Q: What does ML-r2SCAN+rVV10 give for hexagonal MnTe(101̄0) covered by hexagonal Lu(0001), coincidence cell 2 (remark: this method failed a lab check)?
A: The work of separation W_sep is 1.91 J/m^2.

Task: estimate the ML-r2SCAN+rVV10 result for cubic ScS(100) covered by hexagonal Os(0001) (remark: this method failed a lab check).
Answer: work of separation W_sep 2.61 J/m^2

Task: estimate the ML-r2SCAN+rVV10 result for Pm-3m MgAg(110) on P63/mcm Sc5Si3(10-11) (remark: this method failed a lab check).
Answer: work of separation W_sep 1.99 J/m^2

Task: estimate the ML-r2SCAN+rVV10 result for cubic Li₂O(111) covered by tetragonal TaNi₂(110) (remark: this method failed a lab check).
Answer: work of separation W_sep 0.95 J/m^2

Task: estimate the ML-r2SCAN+rVV10 result for cubic SiGe(110) covered by tetragonal ZrO₂(001) (remark: this method failed a lab check).
Answer: work of separation W_sep 1.31 J/m^2

Q: What does ML-r2SCAN+rVV10 give for rhombohedral CaCN₂(112̄0) covered by cubic K₂Te(110) (remark: this method failed a lab check)?
A: The work of separation W_sep is 0.53 J/m^2.

Q: What does ML-r2SCAN+rVV10 give for cubic HoTl(110) covered by rhombohedral NiS(022̄1), coincidence cell 3 (remark: this method failed a lab check)?
A: The work of separation W_sep is 2.60 J/m^2.

Task: estimate the ML-r2SCAN+rVV10 result for trigonal ZrS₂(0001) covered by cubic LaS(100) (remark: this method failed a lab check).
Answer: work of separation W_sep 1.39 J/m^2

Task: estimate the ML-r2SCAN+rVV10 result for monoclinic HfO₂(101̄) covered by hexagonal LaCu₂(101̄1) (remark: this method failed a lab check).
Answer: work of separation W_sep 1.67 J/m^2

Q: What does ML-r2SCAN+rVV10 give for orthorhombic BaSiO₃(001) covered by 4H SiC(0001)B (remark: this method failed a lab check)?
A: The work of separation W_sep is 1.67 J/m^2.

Task: estimate the ML-r2SCAN+rVV10 result for cubic ScN(100) covered by cubic Nb(100) (remark: this method failed a lab check).
Answer: work of separation W_sep 2.34 J/m^2

Task: estimate the ML-r2SCAN+rVV10 result for rhombohedral GeSb₂Te₄(0001) covered by cubic Ag(100), coincidence cell 2 (remark: this method failed a lab check).
Answer: work of separation W_sep 0.84 J/m^2

Task: estimate the ML-r2SCAN+rVV10 result for Pnma CaMnO3(010) on C2/c Nb2O5(111) (remark: this method failed a lab check).
Answer: work of separation W_sep 1.75 J/m^2

Task: estimate the ML-r2SCAN+rVV10 result for Pm-3m TiRe(100) on P212121 GeF2(100) (remark: this method failed a lab check).
Answer: work of separation W_sep 2.80 J/m^2

Task: estimate the ML-r2SCAN+rVV10 result for orthorhombic Ca₃AsN(100) covered by cubic Na(110) (remark: this method failed a lab check).
Answer: work of separation W_sep 0.63 J/m^2

Q: What does ML-r2SCAN+rVV10 give for trigonal SrMg₂Sb₂(0001) covered by orthorhombic TlF₃(010) (remark: this method failed a lab check)?
A: The work of separation W_sep is 2.73 J/m^2.

Task: estimate the ML-r2SCAN+rVV10 result for orthorhombic GeS(100) covered by hexagonal Re(101̄0) (remark: this method failed a lab check).
Answer: work of separation W_sep 2.29 J/m^2

Q: What does ML-r2SCAN+rVV10 give for trigonal Co₂AlSi₂(112̄0) covered by cubic Si(100) (remark: this method failed a lab check)?
A: The work of separation W_sep is 2.71 J/m^2.

Q: What does ML-r2SCAN+rVV10 give for tetragonal PbTiO₃(100) covered by triclinic HfZrO₄(101) [baddeleyite (-101)] (remark: this method failed a lab check)?
A: The work of separation W_sep is 2.15 J/m^2.

Task: estimate the ML-r2SCAN+rVV10 result for tetragonal Sr₄As₂O(001) covered by hexagonal Ta₄AlC₃(0001) (remark: this method failed a lab check).
Answer: work of separation W_sep 1.37 J/m^2

Q: What does ML-r2SCAN+rVV10 give for rhombohedral NaInSe₂(011̄2) covered by hexagonal Re(101̄0) (remark: this method failed a lab check)?
A: The work of separation W_sep is 2.13 J/m^2.

Q: What does ML-r2SCAN+rVV10 give for monoclinic SnNb₂O₆(100) covered by cubic PrH₂(111) (remark: this method failed a lab check)?
A: The work of separation W_sep is 1.12 J/m^2.

Q: What does ML-r2SCAN+rVV10 give for Imma BaAg2(011) on Pmc21 AlInN2(010) [wurtzite (10-10)] (remark: this method failed a lab check)?
A: The work of separation W_sep is 1.61 J/m^2.

Q: What does ML-r2SCAN+rVV10 give for cubic Cu₃TaSe₄(110) covered by monoclinic ZrTe₃(001), coincidence cell 2 (remark: this method failed a lab check)?
A: The work of separation W_sep is 0.43 J/m^2.

Task: estimate the ML-r2SCAN+rVV10 result for cubic MgAl₂O₄(110) covered by cubic Pt(111) (remark: this method failed a lab check).
Answer: work of separation W_sep 1.38 J/m^2

Task: estimate the ML-r2SCAN+rVV10 result for tetragonal Ba₂CaWO₆(101) covered by rhombohedral RbSmO₂(0001) (remark: this method failed a lab check).
Answer: work of separation W_sep 1.25 J/m^2

Q: What does ML-r2SCAN+rVV10 give for cubic AlSb(110) covered by cubic FeRh(110) (remark: this method failed a lab check)?
A: The work of separation W_sep is 2.28 J/m^2.

Task: estimate the ML-r2SCAN+rVV10 result for hexagonal SrPd₅(0001) covered by cubic Pt(111), coincidence cell 3 (remark: this method failed a lab check).
Answer: work of separation W_sep 3.77 J/m^2

Q: What does ML-r2SCAN+rVV10 give for Pm-3m Ti3InN(111) on P21/c Ba2TiO4(010) (remark: this method failed a lab check)?
A: The work of separation W_sep is 1.23 J/m^2.

Task: estimate the ML-r2SCAN+rVV10 result for hexagonal Tm(0001) covered by hexagonal V₂AlC(0001) (remark: this method failed a lab check).
Answer: work of separation W_sep 3.56 J/m^2

Task: estimate the ML-r2SCAN+rVV10 result for orthorhombic CrB(021) covered by cubic Nb₃Au(100) (remark: this method failed a lab check).
Answer: work of separation W_sep 5.34 J/m^2

Task: estimate the ML-r2SCAN+rVV10 result for tetragonal TbPO₄(110) covered by cubic HoTe(100) (remark: this method failed a lab check).
Answer: work of separation W_sep 0.57 J/m^2